Neural-network predictions for real and hypothetical materials (not first-principles results)

With an ML model of a learned potential, we obtain for amorphous Ta56Si44 oxynitride with 11% N a ρ of 5.0 g/cc. With ML-r2SCAN+rVV10, we obtain for a-Si26.1Y7.3B1.4O65.2 (remark: a learned potential made the glass) a ρ of 2.9 g/cc. Calculations on In2Te2MoS2 in P4_2mc, #105 (at a temperature of 300 K) with ML-r²SCAN yield a lattice thermal conductivity κ_pure of isotopically pure material of 3 W/mK. Calculations on SrTeO4 in I41/a with ML-HSE06 yield a predicted electronic band gap of 4.4 eV. With ML-r2SCAN+rVV10, we obtain for amorphous Pt93Ge7 oxide (remark: a learned potential made the glass) an energy of formation of -1.0 eV per atom. Calculations on YOF(0001) (rhombohedral oxyfluoride type) with a Ru(0001) overlayer with ML-r2SCAN+rVV10 with HSE06 band edges yield an E_c − E_F at the interface of 3.1 eV. With ML-r²SCAN, we obtain for Nb6Te2S in P2_1/c, #14 an intrinsic resistivity at 300 K of 175 micro-ohm cm. Calculations on F on S's site in SnS6 in P-1 (in the growth that favours it most) with ML-r2SCAN+rVV10 with HSE06 band edges (remark: further charges may be stable) yield a defect formation energy E^f for a mid-gap Fermi level of 0.9 eV. Calculations on Pd with Hg in solid solution (550 K) with ML-r²SCAN yield a grain-boundary segregation free energy ΔG_seg of -0.2 eV. Calculations on Na7Li21Mn7Nb4N26 in R-3 with ML-r²SCAN yield a Drude plasma frequency of 0.8 eV. With ML-r2SCAN with HSE06 band edges, we obtain for nitrogen replacing oxygen (N(O)) in YTaO4 in P2/c, #13 (remark: further charges may be stable) a charge-state transition level (+/0) referenced to the VBM of 1.8 eV. Calculations on a film of AlGaN2(100) [wurtzite (11-20)] on Sb2AsS2(20-1) with ML-r2SCAN+rVV10 (remark: this method failed a lab check) yield a work of separation W_sep of 0.7 J m⁻². Calculations on 4H-SiC with an a-Al2Zn2O5 overlayer with ML-r2SCAN with hybrid band edges (remark: a learned potential made the glass; this method failed a lab check) yield an electron barrier from the semiconductor into the insulator of -0.5 eV. Calculations on TiTaAl2 in P4/mmm, #123 with ML-r²SCAN yield a bulk modulus of 142 GPa. Calculations on a (010)-oriented surface of CsTi2OF7 in Imma, #74 with ML-r²SCAN yield a surface energy of 0.2 J m⁻². Calculations on ZnF2(110) (rutile type) with a Pd(001) overlayer with ML-r2SCAN+rVV10 (remark: this method failed a lab check) yield a work of separation W_sep of 0.8 J m⁻².